compound & space group & system & method & remark & result \\
\hline
amorphous S-Sb-Ge (34 at.% Sb and 28 at.% Ge, balance S) & - & - & ML-r2SCAN+rVV10 & a learned potential made the glass & Young's modulus (Y) 31 GPa \\
GaIn2La & P4/mmm & - & ML-r2SCAN & - & ħω_p 6.0 eV \\
Bi2Sn3 & P-3m1 & (11-20) surface & ML-r2SCAN & - & vacuum work function 4.1 eV \\
AlBa2CuTe4 & P2221 & temperature: 300 & ML-r2SCAN & - & isotropic average of the lattice thermal conductivity tensor at 300 K without isotopic disorder (phonon Boltzmann equation, r2SCAN meta-GGA) 0.6 W/(m K) \\
Sc5Cr2C7 & C2/m & (110) surface & ML-r2SCAN+rVV10 & - & vacuum work function 3.5 eV \\
amorphous silicon titanium lanthanum oxide (Si0.76Ti0.17La0.07O1.965) & - & - & ML-r2SCAN+rVV10 & a learned potential made the glass & density ρ 2.7 g cm⁻³ \\
GaNi2Rh & P4/mmm & - & ML-r2SCAN & - & modulus of rigidity 85 GPa \\
junction between Ca0.5Sr0.5SnO3 and Pb0.5Ca0.5SnO3 on NdGaO3(001) & - & - & an ML model of a dielectric-dependent hybrid + spin-orbit coupling & this method failed a lab check & valence band discontinuity ΔE_v (positive if higher in Sr0.5Ca0.5SnO3) -1.6 eV \\
amorphous Ga-Bi-Al-O (cation ratio Ga:Bi:Al = 46:43:11) & - & - & ML-r2SCAN & a learned potential made the glass & static dielectric constant 17 \\
Cs(100) [Im-3m]/Ba2ZnSb2(010) [Ibam] interface & - & - & ML-r2SCAN+rVV10 & this method failed a lab check & work of separation W_sep 0.3 J/m² \\
SrAl2Te4 & I4/m & - & ML-HSE06 & - & predicted VBM–CBM gap 2.3 eV \\
Be2MgP2 & P-4m2 & native P interstitial (P_i) & ML-r2SCAN+rVV10 with HSE06 band edges & further charges may be stable & transition level ε(-/0) measured from the VBM 0.9 eV \\
RbErO2(10-14) [R-3m]/SnO(001) [P4/nmm] junction & - & - & ML-r2SCAN+rVV10 with HSE06 band edges & 4f levels left out & valence band discontinuity ΔE_v (positive if higher in RbErO2) -1.1 eV \\
SrTe3Zr & R-3 & (01-12) surface & ML-r2SCAN & - & surface energy per unit area 0.3 J/m² \\
Au4DyLi & C2/m & - & ML-r2SCAN & - & E_form -0.7 eV/atom \\
Na2O17S4Sb2Sn & Cmmm & at a temperature of 300 K & ML-r2SCAN & - & lattice thermal conductivity without isotope scattering 0.8 W/(m K) \\
monolayer Bi2Se3 on ZrSiS & - & - & ML-r2SCAN+rVV10 with HSE06 band edges & this method failed a lab check & electron Schottky barrier -0.5 eV \\
CoSiSbO6 & P42nm & neutral O vacancy, O-rich & ML-r2SCAN+U & - & defect formation enthalpy ΔH_f 3.0 eV \\
GeS2Sr & P21/m & - & ML-HSE06+D3 & - & predicted VBM–CBM gap 1.7 eV \\
Al2BeO6Si & P42/nmc & at a temperature of 300 K & ML-r2SCAN+U & - & lattice thermal conductivity without isotope scattering 36 W/(m K) \\
BCl12Gd6 & R-3 & - & ML-HSE06 & - & predicted VBM–CBM gap 0.2 eV \\
Ga3Pa3Zn & Pm & - & ML-r2SCAN & - & B_0 99 GPa \\
EuSc2 & P63/mmc & (10-10) surface & ML-r2SCAN & - & vacuum work function 2.9 eV \\
Pd2Ru2Si & C2/c & (11-1) surface & ML-RPBE & - & RPBE-calculated hydrogen adsorption energy ΔE_H* -0.4 eV \\
InBi on O-terminated diamond(001) & - & - & ML-r2SCAN & - & energy per unit interface area -1.9 J/m² \\
GeHfN4V & P4122 & - & ML-r2SCAN & - & predicted VBM–CBM gap 0.0 eV \\
TaNi3 on top of InGaAs2(110) & - & - & ML-r2SCAN & - & energy per unit interface area 1.0 J/m² \\
WMoS4 & Amm2 & N on S's site, in the growth that favours it most & ML-r2SCAN+rVV10 with HSE06 band edges & further charges may be stable & defect formation enthalpy with the Fermi energy at midgap 1.0 eV \\
HfO2 covered by PdSb, interfacial oxygen 4.5 nm⁻² & - & - & ML-r2SCAN & a learned potential made the glass & unrelaxed W_sep 2.1 J/m² \\
InPdTi2 & P21/m & - & ML-r2SCAN & - & B_0 121 GPa \\
Fd-3m Mg2GeO4(110) on I-42d CuInSe2(110), fit 2 & - & - & ML-r2SCAN+rVV10 with HSE06 band edges & - & valence band discontinuity ΔE_v (positive if higher in Mg2GeO4) -3.0 eV \\
Y2CoNi9 & Cmmm & (100) surface & an ML model of the study of adsorption in HSE06 (starting from r2SCAN's structures) & - & CO adsorption energy (HSE06) -2.3 eV \\